Compound; Space group; Case; Method; Remark; Result
Ni3SnSi5; P-3m1, trigonal; -; ML-r2SCAN; -; shear modulus 48.8 GPa
Mn2Rh3Sb; P-3m1; neutral Sb vacancy, Sb-rich; ML-r2SCAN; -; defect formation energy 2.79 eV
AgGaI3; R-3, rhombohedral; -; ML-r2SCAN+U+rVV10; -; shear modulus 6.7 GPa
LiCa3Si2N5; C2/c, monoclinic; -; ML-r2SCAN; -; mean electron mass 1.11 m_e
CdS/In0.625Ga0.375As0.9375P0.0625 heterostructure on a (001) Al0.8125Ga0.1875P substrate; -; -; ML-HSE06 with spin–orbit coupling; this method failed a lab check; hole barrier from the first layer into the second -1.56 eV
In2SnBi2; C2/m, monoclinic; -; ML-r2SCAN+rVV10; -; plasma frequency 7.18 eV
In0.5Ga0.5Sb/Cd0.9375Mg0.0625S0.3125Se0.6875 heterostructure on a (001) In0.3125Ga0.6875Sb substrate; -; -; ML-HSE06 with spin–orbit coupling; this method failed a lab check; hole barrier from the first layer into the second 1.47 eV
Ca3MoO5(0001) slab; P63/mmc, hexagonal; from the bulk band edges; ML-r2SCAN; -; ionization energy 3.11 eV